Predictions of a model fitted to DFT for possibly hypothetical materials (not first-principles results).

ML-r²SCAN run on KGa2Ag4Sn (space group P-1, No. 2) finished: highest plasma frequency = 5.11 eV
ML-r²SCAN run on La9Sc4Sn3Rh (space group R-3m) finished: highest plasma frequency = 2.13 eV
ML-r²SCAN run on BaScGa6B4Ru9 (space group P42/n) finished: highest plasma frequency = 3.13 eV
ML-r²SCAN+U run on Ni6CrO8 (space group Immm, No. 71) finished: highest plasma frequency = 1.23 eV
ML-r²SCAN run on Sc3TiPt12 (space group P4/mmm, No. 123) finished: highest plasma frequency = 4.04 eV
ML-r²SCAN run on Cs3Ag2InH9 (space group P-3m1, No. 164) finished: highest plasma frequency = 2.53 eV
ML-r²SCAN run on Ta2CrMn8Si (space group Cm) finished: highest plasma frequency = 1.65 eV
ML-r²SCAN run on CaBe2Ge2-type SrPd2Sb2 finished: highest plasma frequency = 4.66 eV
ML-r²SCAN run on ZrAl3C3 (space group P63/mmc) finished: highest plasma frequency = 4.90 eV
ML-r²SCAN run on ordered Sb3Ga0.25Al0.75 (space group P4/mmm, No. 123) finished: highest plasma frequency = 4.66 eV
ML-r²SCAN run on Sr8Pd5Au (space group I-4, No. 82) finished: highest plasma frequency = 2.55 eV
ML-r²SCAN run on Au3Cu2Sn (space group Cmcm, No. 63) finished: highest plasma frequency = 6.58 eV
ML-r²SCAN run on Y4SiSe3 (space group P2/c) finished: highest plasma frequency = 4.30 eV
ML-r²SCAN run on Nb3VMn4 (space group P4/mmm, No. 123) finished: highest plasma frequency = 4.62 eV
ML-r²SCAN run on Cu4AgAu3 (space group P4/mmm, No. 123) finished: highest plasma frequency = 8.20 eV
ML-r²SCAN run on TaRuSi (space group P-62m, No. 189) finished: highest plasma frequency = 3.78 eV
ML-r²SCAN+rVV10 run on La12P7SO4 (space group Pmmn, No. 59) finished: highest plasma frequency = 2.94 eV
ML-r²SCAN run on BaPtAu11 (space group C2/m, No. 12) finished: highest plasma frequency = 5.01 eV
ML-r²SCAN run on LaNi2GeN (space group P4/nmm, No. 129) finished: highest plasma frequency = 4.29 eV
ML-r²SCAN run on CuAu3Al (space group C2/m, No. 12) finished: highest plasma frequency = 7.36 eV
ML-r²SCAN run on PdGa6 (space group Cmcm, No. 63) finished: highest plasma frequency = 6.71 eV
ML-r²SCAN run on Ti6NbTlIn2 (space group Cmcm, No. 63) finished: highest plasma frequency = 1.97 eV
ML-r²SCAN run on Ni3Co3Te8 (space group R-3m) finished: highest plasma frequency = 3.25 eV
ML-r²SCAN run on Ti13MnAg3As3P (space group P4/mcc, No. 124) finished: highest plasma frequency = 2.93 eV
ML-r²SCAN run on Ca2AlB (space group Amm2) finished: highest plasma frequency = 4.82 eV
ML-r²SCAN run on La3In4Al2 (space group C2/m, No. 12) finished: highest plasma frequency = 3.48 eV
ML-r²SCAN run on LaNi2Ir (space group R3m, No. 160) finished: highest plasma frequency = 3.08 eV
ML-r²SCAN run on Ca3MgAl8 (space group R3m, No. 160) finished: highest plasma frequency = 5.84 eV
ML-r²SCAN run on ZrTi2Ta (space group P4/mmm, No. 123) finished: highest plasma frequency = 3.66 eV
ML-r²SCAN run on Cu5Ga (space group Cmmm) finished: highest plasma frequency = 8.73 eV
ML-r²SCAN run on Mg2AgAl2 (space group P4/mbm, No. 127) finished: highest plasma frequency = 6.81 eV
ML-r²SCAN run on Sc4Al3Co8Cu (space group P1) finished: highest plasma frequency = 2.33 eV